Estimates for ideal, clean interfaces

| Formula | Theory | Remark | Result |
|---|---|---|---|
| CuZn(110) on MgSiN2(100) (β-NaFeO2 structure) | estimated r2SCAN+rVV10 | this method failed its lab check | ideal work of separation (W_sep) 1.64 J/m2 |
| PmPo(100) deposited on Hf3Al3C5(0001) | estimated r2SCAN+rVV10 | - | separation work 1.57 J/m2 |
| HgF2(110) deposited on K2O(111) | estimated r2SCAN+rVV10 | - | separation work 1.08 J/m2 |
| Th(111) deposited on CaBr2(110) | estimated r2SCAN+rVV10 | this method failed a lab check: work of separation | separation work 0.47 J/m2 |
| Hf5Si3(10-11) deposited on YGe(010) | estimated r2SCAN+rVV10 | - | separation work 2.62 J/m2 |
| LaZn(110) deposited on Na2PtO2(010) | estimated r2SCAN+rVV10 | this method failed a lab check: work of separation | separation work 1.37 J/m2 |
| Nb(100) deposited on AgSbF6(100) | estimated r2SCAN+rVV10 | this method failed a lab check: work of separation | separation work 4.69 J/m2 |
| Ag5SbS4(010) deposited on ZnSnF6(01-12) | estimated r2SCAN+rVV10 | - | separation work 0.4 J/m2 |
| Fm-3m Li2Te(110) on Pn-3m Ag2O(110) | estimated r2SCAN+rVV10 | - | separation work 1.21 J/m2 |
| Gd2BiO2(001) deposited on TbZn(100) | estimated r2SCAN+rVV10 | - | separation work 2.61 J/m2 |
| YRh2(100) deposited on tetragonal ZrO2(001) | estimated r2SCAN+rVV10 | this method failed a lab check: work of separation | separation work 2.16 J/m2 |
| Zr5Si3(10-10) deposited on FePt(001) | estimated r2SCAN+rVV10 | - | separation work 4.87 J/m2 |